{"formula": "Ca2SiTe2Se2", "sg": "P2_1/m", "xc": "ML-r²SCAN+rVV10", "remark": "without LO-TO splitting", "maximum zone-center phonon frequency (no LO-TO splitting) [cm-1]": 419}
{"formula": "a-Si10Ge5Te77Se8", "xc": "ML-r²SCAN+rVV10", "remark": "a learned potential made the glass", "density (d) [g/cm³]": 5.2}
{"formula": "Fm-3m TiN(100) on P63/mmc MgMoN2(10-12)", "xc": "ML-r²SCAN+rVV10 with HSE06 band edges", "remark": "this method failed a lab check", "Schottky barrier height for electrons [eV]": 1.1}
{"formula": "amorphous 65.9ZnO-19.5In2O3-12.2SiO2-2.4B2O3 (mol%)", "xc": "ML-r²SCAN+rVV10", "remark": "a learned potential made the glass", "elastic modulus [GPa]": 94}
{"formula": "interface of AlSb0.5As0.5 with In0.6875Ga0.3125As0.3125P0.6875, strained to InP (001)", "xc": "ML-HSE06 with spin–orbit coupling", "remark": "this method failed a lab check", "valence-band edge of AlAs0.5Sb0.5 above that of In0.6875Ga0.3125As0.3125P0.6875 [eV]": 0.2}
{"formula": "GeS monolayer in contact with Mo(110)", "xc": "ML-r²SCAN+rVV10 with HSE06 band edges", "remark": "this method failed a lab check", "Schottky barrier height for electrons [eV]": 1.0}
{"formula": "Zn4TeSe2S", "sg": "I-42m", "xc": "ML-G0W0 with spin-orbit coupling", "estimated bandgap energy [eV]": 2.5}
{"formula": "bilayer SnPO3F", "xc": "ML-r²SCAN+rVV10", "remark": "this method failed a lab check", "separation energy per unit area [J/m2]": 0.31}